Machine-learning estimates, not calculations

compound  symmetry  case  method  result
monoclinic HfO2  -  Ti on the Hf site paired with a Cu atom at an interstitial site  ML-estimated HSE06  binding energy for Ti_Hf(0) + Cu_i(+3) → Ti_Hf–Cu_i(+3) 0.52 eV
rutile SnO2  P42/mnm  Al replacing a Sn atom next to Sc substituting for Sn  ML-HSE06  binding energy (Fermi level at mid-gap) -0.18 eV
monoclinic ZrO2  -  vacancy of O next to interstitial C  ML-HSE06  binding energy with pair and constituents neutral 3.68 eV
MgO  Fm-3m  first-neighbour pair formed by Sc on the Mg sublattice and one C atom in an interstitial position  estimated HSE06  binding energy for Sc_Mg(+1) + C_i(+2) → Sc_Mg–C_i(+3) -0.85 eV
alpha-quartz SiO2  P3221  B substituting for Si directly beside Zn on the Si sublattice  ML-HSE06  binding energy (positive if they attract) (B_Si(-1) + Zn_Si(-1) → B_Si–Zn_Si(-2)) 0.17 eV
h-BN  -  nearest-neighbour pair of the Sn_B substitutional defect and O on the N sublattice  ML-estimated HSE06  Fermi-level-dependent binding energy at the valence band's top -0.9 eV
beta-Si3N4  P63/m  single Nb atom replacing Si paired with substitutional Ga on the N site at nearest-neighbour distance  ML-predicted HSE06  energy lowering upon pairing, Ga_N(-2) + Nb_Si(-1) → Ga_N–Nb_Si(-3) 0.4 eV
3C-SiC  -  Bi_Si substitution next to interstitial H  surrogate HSE06  binding energy, neutral complex from neutral partners 1.72 eV
zinc-blende InP  -  Zn on In's site next to interstitial Li  ML-predicted HSE06  neutral complex dissociation energy 1.79 eV
hexagonal La2O3  -  Te occupying one O site adjacent to the F_O substitutional defect  surrogate HSE06  reaction energy gain for F_O(+1) + Te_O(+6) → F_O–Te_O(+7) -0.46 eV
cubic BAs  -  P_B substitution paired with a nickel interstitial  ML-HSE06  binding energy (attraction positive) for P_B(0) + Ni_i(0) → P_B–Ni_i(0) 0.34 eV
bixbyite In2O3  -  germanium atom occupying an indium site next to substitutional niobium on the indium sublattice  ML-predicted HSE06  complex binding energy with E_F at the host's own trapped hole's level -0.48 eV